Estimates, from a fitted model

# ML-estimated band gap [electron volts]; ML-estimated formation energy [eV/atom]; ML-estimated thermal conductivity [W m⁻¹ K⁻¹]; ML-estimated bulk modulus [GPa]; ML-estimated melting temperature [K]
Mg₄RbAs₃: 1.5 -0.78 2.82 32.0 1521
RhTiVO6: 1.4 -2.27 4.90 154 1566
Nd3Mo0.6W0.4Cl3Se6: 1.6 -1.70 0.76 51 1307
KTi2GaO6: 3.5 -2.87 2.88 116 1591
Hf₀.₉Zr₀.₁S₂: 1.9 -1.77 5.6 38.6 1719
HgGdCsTe₃: 1.8 -1.12 0.53 21.0 1183
Ni₂CdZrSe₅: 0.67 -0.78 1.62 65 1289
ordered Sr₀.₅Ba₀.₅O: 4.6 -2.94 2.45 82 2293
Si₄P₃.₈Ti₀.₂Ru: 1.6 -0.45 9.0 123 1570
MoAg₂Na₄O₆: 2.8 -1.57 1.28 48.4 925
Ag₃SCl₀.₂₁I₀.₇₉: 1.1 -0.20 0.218 44.7 895
CdBaGeSe₄: 2.6 -1.07 0.80 30.3 1218
Cs₀.₄Rb₀.₆Be₄Ga₅S₁₂: 3.6 -1.10 2.33 41.1 1339
Lu0.41Er0.59VO4: 3.7 -3.16 6.4 140 1988
SnSr₂Te₂Se₂: 1.1 -1.31 0.68 30.2 1235
Ba0.4Hg0.6S: 1.9 -1.13 0.497 40.2 1188
Rb₁.₇₂Ag₀.₀₈S: 2.4 -1.16 0.76 19.7 1000